Machine-learning estimates, not calculations

According to estimated r²SCAN+rVV10, rhombohedral Ni₃Se₂ (101̄1) on a trigonal Ta₂C (011̄1) substrate has a work of separation of 2.39 J/m².

At the estimated r²SCAN+rVV10 level, cubic MgSe₂ (110) on a cubic Mg₂Sn (110) substrate shows a work of separation of 1.57 J/m².

At the estimated r²SCAN+rVV10 level, tetragonal Zr₂Ni (101) on a β-Mo₂N (100) substrate shows a work of separation of 3.49 J/m².

According to estimated r²SCAN+rVV10, γ-Sr₂GeSe₄ (100) on an orthorhombic YAlO₃ (001) substrate has a work of separation of 0.7 J/m².

According to estimated r²SCAN+rVV10, cubic Mo₃Ge (111) on a rhombohedral SmSI (0001) substrate (remark: this method failed a lab check: work of separation) has a work of separation of 0.82 J/m².

At the estimated r²SCAN+rVV10 level, tetragonal ZrSiS (001) on a hexagonal NbSe₂ (0001) substrate shows a work of separation of 0.33 J/m².

According to estimated r²SCAN+rVV10, cubic CoSi (100) on a hexagonal Ti₂AlC (0001) substrate has a work of separation of 4.57 J/m².

At the estimated r²SCAN+rVV10 level, Fd-3m YRh2(110) on P63/mmc Os(10-10) shows a work of separation of 4.6 J/m².

According to estimated r²SCAN+rVV10, R-3m PdCoO2(01-15) on R-3m SnSb2Te4(0001) (remark: this method failed a lab check: work of separation) has a work of separation of 1.42 J/m².

At the estimated r²SCAN+rVV10 level, Ti (0001) in contact with rock salt-structured SrO (001) (remark: this method failed a lab check: a work of adhesion's change between two substrates) shows a work of separation of 1.54 J/m².

According to estimated r²SCAN+rVV10, tetragonal SrWO₄ (001) on a cubic SrTiO₃ (110) substrate has a work of separation of 0.76 J/m².

According to estimated r²SCAN+rVV10, cubic TiN (100) on a cubic FeNi₃ (111) substrate has a work of separation of 2.37 J/m².

According to estimated r²SCAN+rVV10, orthorhombic Nb₂C (100) on a tetragonal PtS (101) substrate (remark: this method failed a lab check: work of separation) has a work of separation of 2.87 J/m².

According to estimated r²SCAN+rVV10, Im-3m Fe(100) on Cmcm ZrSi2(001) has a work of separation of 4.29 J/m².

According to estimated r²SCAN+rVV10, tetragonal ZrSiS (001) on a tetragonal MoO₂ (001) substrate has a work of separation of 1.67 J/m².

According to estimated r²SCAN+rVV10, P63/mmc NiSb(10-10) on P63/mmc Zr(10-10) has a work of separation of 3.45 J/m².